Estimates for ideal, clean interfaces

According to surrogate r2SCAN+rVV10, Cu3Al(001) covered by TiSi2(010) [Fddd] has a work of separation per unit area of 2.69 J m⁻².
At the surrogate r2SCAN+rVV10 level, MoN(10−10) covered by Mg(0001) (remark: this method has passed no lab check, and failed one on pairs that react) shows an interface separation energy of 1.98 J m⁻².
At the surrogate r2SCAN+rVV10 level, trigonal La2O3(0001) covered by TbHg(111) (remark: this method failed a lab check: work of separation) shows a work of separation per unit area of 1.34 J m⁻².
According to surrogate r2SCAN+rVV10, Fm-3m Ca(110) on R-3c LaAlO3(10-14) (remark: this method failed a lab check: work of separation) has a work of separation per unit area of 1.41 J m⁻².
According to surrogate r2SCAN+rVV10, Pm-3m TiRu(111) on P-3c1 Mg4Nb2O9(0001) (remark: this method failed a lab check: work of separation) has a work of separation per unit area of 1.66 J m⁻².
At the surrogate r2SCAN+rVV10 level, Ta6S(100) covered by NbIr3(110) shows a work of separation per unit area of 5.35 J m⁻².